Learned estimates of DFT results for possibly hypothetical materials (not calculations).

When a tetragonal zinc antimonate (100)/tetragonal barium titanate (110) heterostructure is calculated with ML-r2SCAN+rVV10 with HSE06 band edges, the hole barrier from ZnSb2O6 into BaTiO3 is -0.7 eV.